In place of calculations or measurements, all entries below give a machine-learned model's estimate of what the named method would yield. Some random noise has been added.

Going by ML-estimated HSE06, the binding energy (drop in energy from two distant neutral defects to one neutral pair) for a complex of an extra F atom between lattice sites and substitutional Cr on the Al site at nearest-neighbour separation in α-Al2O3 should be 2.52 eV.
The ML-estimated HSE06 prediction for the binding energy (neutral pair relative to its separate neutral parts, positive if bound) of a defect pair in polar orthorhombic HfO2 with one Ag atom in place of a host Hf atom next to Fe at an interstitial site is 5.8 eV.
The pairwise binding energy that ML-estimated HSE06 assigns to the defect formed when the O monovacancy captures one Zn atom in an interstitial position in SrTiO3 (remark: all defects neutral) is 1.6 eV.
Method: ML-estimated HSE06; property: binding energy (cost of moving the two defects far apart, all species neutral); structure: a single Br atom replacing O paired with F at a site normally held by O at nearest-neighbour distance in In2O3; value: about 0.09 eV.
The ML-estimated HSE06 number for the binding energy (separated minus paired, all defects neutral) of the nearest-neighbour configuration of substitutional Mo on the Zn site and Pd at an interstitial site in zinc-blende ZnSe is about 1.2 eV.
We consider cubic BN with the Sc interstitial sitting right next to O substituting for N, for which the ML-estimated HSE06 binding energy (drop in energy from two distant neutral defects to one neutral pair) is 2.9 eV.
In the case of one Se atom in place of a host C atom and Ni at an interstitial site side by side in C, the neutral complex binding energy from ML-estimated HSE06 is 1.53 eV.
ML-estimated HSE06 predicts the neutral-state binding energy for the Co interstitial and Br on the O sublattice on neighbouring sites in LaAlO3 to be about 0.2 eV.
Our ML-estimated HSE06 estimate of the defect-pair binding energy for the first-neighbour pair formed by the Y-on-Be substitution and an interstitial Ag atom in BeO (remark: all defects neutral) is about 0.63 eV.
For a single F atom replacing Sb and interstitial W side by side in GaSb (F-43m), we find the ML-estimated HSE06 binding energy (separated minus paired, all defects neutral) to be 2.1 eV.
Entry for the 1NN complex of a single Sn atom replacing W with one W atom adsorbed on the sheet in monolayer WS2: ML-estimated HSE06 pair binding energy (neutral charge states, negative if unbound) = about 5.45 eV.
